compound, space group, system, method, result
monoclinic SrAlGaSe4, #3, T/K = 300, ML-DFT (r2SCAN), coherence contribution to lattice thermal conductivity in percent 5.9
orthorhombic Sc6V3Zn5FeCu4, #71, -, ML-DFT (r2SCAN), elastic stiffness C11 154 GPa